Estimates, from a fitted model

For each compound: ML-estimated formation enthalpy [eV/atom]; ML-estimated thermal conductivity κ [W/(m K)]; ML-estimated bulk modulus [GPa]; ML-estimated Debye temperature [K]
MnNa2Te6Sb2 | -0.45 0.64 24.4 150
Zr0.97Sc0.03N0.8 | -1.8 19 210 542
Bi5ZnTbO10 | -1.7 1.0 75 260
GdIr2F9 | -2.4 2.1 48.9 242
Rh2Pd | 0.02 110 241 419
C0.99B0.01 | -0.02 1300 425 2090
SiSb2 | -0.01 13 53 245
CuAsO5S0.5H4 | -1.1 1.5 34.9 343
MgAs3 | -0.31 2.6 44.4 271
Sc2Ca | -0.04 27 38.1 299
Zr5N6 | -1.8 8 213 589
Sb2Ge3 | -0.02 12 49.4 250
BiAgF4 | -2.0 0.60 64 225
LiBrO3 | -0.74 1.4 30.4 322
MnAg2SiSe4 (I-42m) | -0.48 0.45 54 185
K2Na3Nb6Co3O22 | -2.5 1.8 107 442